Rough figures, taken from calculations and perturbed at random

approximate HSE06 predicts that a single Ge atom replacing Al with one H atom in an interstitial position as its nearest neighbour in wurtzite AlN has a transition level above valence band (+2/0) of 2.64 eV.
approximate HSE06 gives a nearest-neighbor pair of Ti in place of one Hf atom and Al replacing a Hf atom in HfO2 (space group Pca21) a transition level for 0/-1 relative to the VBM of 0.97 eV.
approximate HSE06 gives the W_Hf-O_i pair in HfZrO4 (space group Pc) (an ordered alloy) a E(0/-1) − E_VBM of 3.09 eV.